Predictions of a model fitted to DFT for materials that may not exist.

ML-r²SCAN with HSE06 band edges predicts that manganese substituting for calcium in CaO (P6$_3$mc, No. 186) (remark: further charges may be stable) has a transition level above valence band (0/-1) of 4.71 eV.
ML-HSE06 hybrid DFT predicts that nitrogen substituting for tellurium in CuInSiTe$_4$ (P1, No. 1) (remark: further charges may be stable) has a transition level above valence band (0/-1) of 0.07 eV.
ML-HSE06 hybrid DFT predicts that Nb on Si's site in Zn2SnSiP4 (I-4) (remark: further charges may be stable) has a transition level above valence band (0/-1) of 1.44 eV.
ML-r²SCAN with HSE06 band edges gives silicon substituting for antimony in BaSb$_2$O$_6$ (P$\bar{3}$1m, No. 162) (remark: further charges may be stable) a transition level above valence band (0/-1) of 2.23 eV.
ML-HSE06 hybrid DFT predicts that Sc vacancy in ScOsH5 (Cmcm) (remark: further charges may be stable) has a transition level above valence band (0/-1) of 0.80 eV.
ML-HSE06 hybrid DFT predicts that a vacancy on the titanium sublattice in ordered inverse spinel Zn$_2$TiO$_4$ (remark: further charges may be stable) has a transition level above valence band (0/-1) of 1.38 eV.
ML-r²SCAN with HSE06 band edges predicts that magnesium substituting for lithium in LiSi$_2$N$_3$ (Cmc2$_1$, No. 36) (remark: further charges may be stable) has a transition level above valence band (0/-1) of 5.62 eV.
ML-HSE06 hybrid DFT predicts that rhodium substituting for selenium in ordered Cd$_{0.5}$Zn$_{0.5}$Se (P$\bar{4}$m2, No. 115) (remark: further charges may be stable) has a transition level above valence band (0/-1) of 1.14 eV.
ML-HSE06 hybrid DFT gives a vacancy on the rubidium sublattice in Rb$_2$BaCd$_2$Se$_4$ (C2/m, No. 12) (remark: further charges may be stable) a transition level above valence band (0/-1) of 0.33 eV.
ML-HSE06 hybrid DFT gives Se vacancy in Na2MgSe2 (Cmc21) (remark: further charges may be stable) a transition level above valence band (0/-1) of 3.43 eV.
ML-HSE06 hybrid DFT gives a vacancy on the radium sublattice in RaMg$_2$S$_3$ (Immm, No. 71) (remark: further charges may be stable) a transition level above valence band (0/-1) of 0.45 eV.
ML-r²SCAN with HSE06 band edges gives Ge vacancy in Au3GeP7 (P21/m) (remark: further charges may be stable) a transition level above valence band (0/-1) of 0.03 eV.
ML-r²SCAN+rVV10 with HSE06 band edges gives nitrogen substituting for sulfur in BaPdS$_2$ (Cmcm, No. 63) (remark: further charges may be stable) a transition level above valence band (0/-1) of 1.24 eV.
ML-HSE06 hybrid DFT predicts that bismuth substituting for iodine in Ga$_3$IO$_8$ (Cmmm, No. 65) (remark: further charges may be stable) has a transition level above valence band (0/-1) of 0.61 eV.
ML-r²SCAN with HSE06 band edges predicts that a vacancy on the sulfur sublattice in Cu$_2$GaAlS$_4$ (I$\bar{4}$, No. 82) (remark: further charges may be stable) has a transition level above valence band (0/-1) of 1.99 eV.
ML-PBE0 predicts that Fe on Ga's site in Ga2O3 (C2/m) (remark: further charges may be stable) has a transition level above valence band (0/-1) of 3.94 eV.